These calculated values have been blurred a little, so none is exact

Formula  Space group  Case  Theory  Remark  Result
monoclinic HfO2  P21/c  complex of substitutional calcium on the hafnium sublattice and tungsten in place of one hafnium atom  approximate HSE06  the host may rearrange around Ca_Hf–W_Hf(+2)  ε(+2/0) above the valence band maximum 1.06 eV
wurtzite GaN  P63mc  Mn replacing a Ga atom paired with a Be interstitial  approximate HSE06  -  pair binding energy at total charge +2 -0.28 eV